Estimates for ideal, clean interfaces

{"formula": "I4/mmm La2BiO2(101) on P-62m CaAgAs(10-10)", "xc": "ML-estimated r2SCAN+rVV10", "remark": "this method failed a lab check: work of separation", "work of separation [J/m²]": 1.26}
{"formula": "Fm-3m ZrC(100) on R-3m KNdTe2(10-14)", "xc": "ML-estimated r2SCAN+rVV10", "remark": "this method failed a lab check: work of separation", "work of separation [J/m²]": 0.69}